Estimates, from a fitted model

Columns: ML-estimated static dielectric constant ε_s; ML-estimated thermal conductivity κ [W m⁻¹ K⁻¹]; ML-estimated melting temperature T_m [K]
Dy4H9PSe13: 11 1.28 890
NiS4W: 15 5.9 1211
PbS0.64Se0.36: 210 1.37 1302
H2I4Mn3O16Sr2: 10 1.01 1025
CaNb2O9Sr3: 33 2.12 2270
KZn4AsO7 (P63mc): 9 2.65 1530
SrHf0.31Ti0.69O3: 130 4.73 2347
Cs2Cu2Na4O5: 10 1.44 1065
Na3.12PSe0.6O3.4: 7.6 1.57 1174
Nb3O12PrSr3: 39 1.14 1852
Na2O6SbV: 9 2.95 1172
Ba2O8Pd3 (No. 166): 12 4.52 1505
Al7Ca8La2O24Ta: 14 1.90 1973
B3Ca4O10Sc: 11 2.62 1735
B2La4O9 (No. 14): 16 3.42 2072
CrNNdO2 (No. 12): 23 4.21 2108